Predictions of a model fitted to DFT for real and hypothetical materials

[ML-r²SCAN] Hf2 Re1 Zn1 (Fm-3m), (221) face: work function = 3.83 eV
[ML-r²SCAN] Au3 Ga2 Y2 (C2/m): predicted bandgap = 0.00 eV